To the reader: each result here is what a machine-learned model estimates the named functional would give, not a calculation or measurement. Some random noise has been added.

As for an interface between LaSi2 and Ge(100) containing arsenic on a host lattice site (remark: an idealized interface), the interface segregation energy with ML-estimated DFT (r2SCAN) comes out at -1.6 eV.
What does ML-estimated DFT (r2SCAN) give for the segregation energy per atom (most stable interface position minus a position inside the semiconductor) of a single zinc interstitial at the Si(111) face beneath a layer of TiGe2 (remark: an idealized interface)? -1.9 eV.
For one manganese atom in an interstitial position in the interfacial region of Pt2Si/SiGe(100) (remark: an idealized interface), the ML-estimated DFT (r2SCAN) interfacial segregation energy (energy at the preferred interface site, taking the semiconductor interior as zero) is -0.3 eV.
The table lists the ML-estimated DFT (r2SCAN) segregation energy (final minus initial energy as the dopant leaves the semiconductor interior for the best interface site) for an interstitial manganese atom at the buried interface of a-HfTiO4-covered Si(100) (remark: an idealized interface; a learned potential made the glass) as 0.25 eV.
If ML-estimated DFT (r2SCAN) is used for an extra chromium atom between lattice sites where Nb3Ge meets Si(100) (remark: an idealized interface), the resulting interface segregation energy is -1.6 eV.
For the energy of segregation (dopant at the optimal interface site minus dopant in the semiconductor) for a single selenium atom replacing Si placed at the Na-on-Si(100) interface (remark: an idealized interface), the ML-estimated DFT (r2SCAN) value is about -3.5 eV.
Density functional theory with ML-estimated DFT (r2SCAN) puts the bulk-to-interface transfer energy (dopant energy at the best interface site minus that in the semiconductor) for one tin atom in place of a host Si atom at the junction of CuAl and Si(111) (remark: an idealized interface) at -0.8 eV.
